Estimates, from a fitted model

# ML-estimated polycrystalline shear modulus [gigapascals]; ML-estimated highest zone-center phonon frequency [wavenumbers]
CuNdGe, 46.0 227
Cs2CS, 5.1 1158
As2CaCo1.77Fe0.23, 42.3 292
Ag2SrCaAs2 (P-3m1), 33.7 200
Ti0.57Ga0.43, 76 354
TlHf3C, 88 523
ScGe3 (Pm-3m), 44.0 244
BaCsF3, 16.1 265
Ba2Sm6Al4O17, 89 750
Cr6K3NbS5Sn, 34.0 381
Ta3.2Nb0.8NiS8, 56 430
IrNbRu, 143 240
ScV4As8, 81 338
Zr3GeC2, 116 600
copper metastannate, 51 712
Fe0.31Co3.69, 78 277